Output of a DFT surrogate for real and hypothetical materials (not simulated directly):

amorphous SiO2–Nb2O5–HfO2 (57.7 mol% SiO2, 22.7 mol% Nb2O5, 19.6 mol% HfO2) was studied in ML-r²SCAN+rVV10 (remark: a learned potential made the glass), where its average number of nearest neighbors per cation equals 4.76.

amorphous PbO–ZrO2–La2O3–TeO2 (50.5 mol% PbO, 23.1 mol% ZrO2, 9.9 mol% La2O3, 16.5 mol% TeO2) was studied in ML-r²SCAN+rVV10 (remark: a learned potential made the glass), where its average number of nearest neighbors per cation equals 4.98.

Within ML-r²SCAN+rVV10, amorphous Hf66Ti23Ir11 oxide (remark: a learned potential made the glass) is found to have an average number of nearest neighbors per cation of 6.12.

amorphous SiO2–P2O5–La2O3 (84.4 mol% SiO2, 14.5 mol% P2O5, 1.2 mol% La2O3) was studied in ML-r²SCAN+rVV10 (remark: a learned potential made the glass), where its average number of nearest neighbors per cation equals 4.07.

amorphous Zr28Ga25Zn24Sn23 oxide was studied in ML-r²SCAN+rVV10 (remark: a learned potential made the glass), where its average number of nearest neighbors per cation equals 5.34.

Within ML-r²SCAN+rVV10, amorphous Zn59Ga22W11Sn8 oxide (remark: a learned potential made the glass) is found to have an average number of nearest neighbors per cation of 4.58.

Within ML-r²SCAN+rVV10, amorphous MgO–Al2O3–B2O3–SiO2 (70.8 mol% MgO, 16.8 mol% Al2O3, 7.5 mol% B2O3, 5 mol% SiO2) (remark: a learned potential made the glass) is found to have an average number of nearest neighbors per cation of 4.47.

Within ML-r²SCAN+rVV10, amorphous B0.57Y0.27Al0.16O1.11N0.26 (remark: a learned potential made the glass) is found to have an average number of nearest neighbors per cation of 4.26.